Surrogate-model predictions (not calculations)

## interface of AlP0.4375As0.5625 with AlP0.3125As0.6875 grown on GaAs0.5P0.5(110)
ML-HSE06+SOC results
remark: this method failed a lab check
valence band offset ΔE_v (positive if lower in AlAs0.6875P0.3125): -0.1 eV

## amorphous Si0.35C0.49N0.16 (density 2.716 g/cm³)
ML-r2SCAN+rVV10 results
remark: a learned potential made the glass
formation energy per atom (E_form): 0.1 eV/atom

## a-SiO2/SmO_x/a-HfO2
ML-r2SCAN results
remark: a learned potential made the glass; this method failed a lab check; the HfO2 is largely crystalline
threshold-voltage change (ΔV_TH): -0.49 V

## V3Rh/CdSe(0001)
ML-r2SCAN results
interface energy per unit area: 0.9 J m⁻²

## monoclinic PbTiGeO6 (P2_1/c)
ML-r2SCAN results
remark: without LO-TO splitting
ω_max(Γ): 777 1/cm

## a-HfO2–MnMg interface
ML-r2SCAN results
remark: a learned potential made the glass
unrelaxed work of separation: 1.9 J m⁻²

## tetragonal RhSnSbO6 (I-42d)
ML-r2SCAN results
B_0: 209 GPa

## amorphous Fe24Ge52S24
ML-r2SCAN results
remark: a learned potential made the glass
static relative permittivity ε_r: 22